ML-r2SCAN predicts that Mg3Ni6Zn2 (Im-3m) has an absorption of a small sphere in water (400 to 700 nm) of 20 μm²/μm³.
ML-r2SCAN predicts that Mg3HfCu8 (P3m1, #156) has an absorption of a small sphere in water (400 to 700 nm) of 19 μm²/μm³.
ML-r2SCAN predicts that ZrRhPtIn (I-4m2, #119) has an absorption of a small sphere in water (400 to 700 nm) of 10 μm²/μm³.
ML-r2SCAN predicts that La4AuGe (I-4m2, #119) has an absorption of a small sphere in water (400 to 700 nm) of 20 μm²/μm³.
ML-r2SCAN gives Ca5ZrGaAg3Pt3 (P-3m1, #164) an absorption of a small sphere in water (400 to 700 nm) of 29 μm²/μm³.
ML-r2SCAN gives Mn3In3Ir2Rh4N3 (Pc) an absorption of a small sphere in water (400 to 700 nm) of 15 μm²/μm³.
ML-r2SCAN gives La2ScPt4In3 (P-4m2, #115) an absorption of a small sphere in water (400 to 700 nm) of 21 μm²/μm³.
ML-r2SCAN gives La2Yb4Sc4In4Co (Pm-3m, #221) an absorption of a small sphere in water (400 to 700 nm) of 19 μm²/μm³.
ML-r2SCAN gives Sc4TaGe3 (I4/mcm, #140) an absorption of a small sphere in water (400 to 700 nm) of 14 μm²/μm³.
ML-r2SCAN gives SrV3Ga11Ir2Ru2 (Amm2, #38) an absorption of a small sphere in water (400 to 700 nm) of 13 μm²/μm³.
ML-r2SCAN gives GdEr3Ge6Ir7 (C2/m, #12) an absorption of a small sphere in water (400 to 700 nm) of 12 μm²/μm³.
ML-r2SCAN gives Y2Al3Ga5Pd8 (C2/m) an absorption of a small sphere in water (400 to 700 nm) of 24 μm²/μm³.
ML-r2SCAN gives Sc3PtAl12 (P4/mmm, #123) an absorption of a small sphere in water (400 to 700 nm) of 11 μm²/μm³.
ML-r2SCAN gives BaTiRhSi2 (I-4m2, #119) an absorption of a small sphere in water (400 to 700 nm) of 15 μm²/μm³.
ML-r2SCAN gives Ga6Rh5 (C2/m, #12) an absorption of a small sphere in water (400 to 700 nm) of 17 μm²/μm³.
ML-r2SCAN predicts that Ag2CuGa (P4/mmm, #123) has an absorption of a small sphere in water (400 to 700 nm) of 20 μm²/μm³.
ML-r2SCAN gives SrSnGe3P2Pd6 (R3) an absorption of a small sphere in water (400 to 700 nm) of 15 μm²/μm³.
ML-r2SCAN gives YCaMgAl (F-43m, #216) an absorption of a small sphere in water (400 to 700 nm) of 17 μm²/μm³.
ML-r2SCAN gives La2Rh3Si5 (Ibam, #72) an absorption of a small sphere in water (400 to 700 nm) of 15 μm²/μm³.
ML-r2SCAN+rVV10 predicts that Bi4IrTeSe2 (P2/m, #10) has an absorption of a small sphere in water (400 to 700 nm) of 10 μm²/μm³.
ML-r2SCAN predicts that Rh2GaIn (P4/mmm) has an absorption of a small sphere in water (400 to 700 nm) of 17 μm²/μm³.
ML-r2SCAN predicts that ZrHf2In6 (P-1, #2) has an absorption of a small sphere in water (400 to 700 nm) of 11 μm²/μm³.
ML-r2SCAN predicts that La2ZrNi2 (Immm, #71) has an absorption of a small sphere in water (400 to 700 nm) of 15 μm²/μm³.
ML-r2SCAN predicts that Ag2Ga2Ti7 (Imm2, #44) has an absorption of a small sphere in water (400 to 700 nm) of 15 μm²/μm³.